Within ML-RPBE, the (100) facet of Ag2CdGeTe2S2 (space group No. 5) is found to have an E_ads(O) from RPBE of 1.56 eV.
LiNbFeSi (space group No. 216) was studied in ML-DFT (r2SCAN), where its conduction-band effective mass equals 0.48 m_e.
Within ML-HSE06+D3, NaGa3As2Se2 (space group No. 115) is found to have an E_form of -0.65 eV atom⁻¹.
RaEuF5 (space group C2/c) was studied in ML-DFT (r2SCAN) (remark: without LO-TO splitting), where its highest-frequency Γ mode without LO–TO splitting equals 439 cm⁻¹.
The (10-13) facet of BaCoSi (space group No. 194) was studied in ML-DFT (r2SCAN), where its specific surface energy equals 0.70 J/m².
The (10-10) facet of chromium dinitride (CrN2) (space group No. 194) was studied in ML-DFT (r2SCAN), where its specific surface energy equals 2.98 J/m².
Within ML-r²SCAN with hybrid band edges, an amorphous Mg0.9Ta0.1O0.7N0.3/1L-WS2 gate stack (remark: a learned potential made the glass; this method failed a lab check) is found to have a CBM of Mg0.9Ta0.1O0.7N0.3 relative to WS2 of 2.12 eV.
an amorphous Ho0.6Si0.4O1.7/4H-SiC gate stack was studied in ML-r²SCAN with hybrid band edges (remark: a learned potential made the glass; this method failed a lab check; 4f levels left out), where its CBM of Ho0.6Si0.4O1.7 relative to 4H-SiC equals 1.31 eV.
Within ML-r²SCAN+rVV10, Cs2MgBr2Cl2 (space group No. 139) is found to have a predicted E_gap of 4.89 eV.
Within ML-DFT (r2SCAN), H6C5BrN6 (space group No. 7) is found to have an ε_∞ (r2SCAN) of 3.06.
amorphous (SiO2)0.851(La2O3)0.08(Ta2O5)0.069 was studied in an ML model of a learned potential, where its density (d) equals 3.37 g cm⁻³.
Within ML-DFT (r2SCAN), BaRh2Al4 (space group No. 123) is found to have an E_form of -0.64 eV atom⁻¹.
Within ML-DFT (r2SCAN), paired Fe-on-Zr and Zr-on-Fe antisites in Zr2Fe4Be5 (space group No. 72) (charge: 0) is found to have an antisite pair formation energy (nearby sites) of 1.85 eV.
The dilute limit of V doping in titanium (Ti) (space group No. 194) was studied in ML-DFT (r2SCAN), where its solution energy relative to the elemental solute equals 0.46 eV.
amorphous Si0.76Mg0.15Ca0.09O1.606N0.103 was studied in ML-r²SCAN with HSE06's shift (remark: a learned potential made the glass; this method failed a lab check), where its predicted Tauc gap equals 6.35 eV.
Within ML-hybrid DFT (HSE06), BaYCuO3 (space group No. 58) is found to have a high-frequency dielectric constant of 3.92.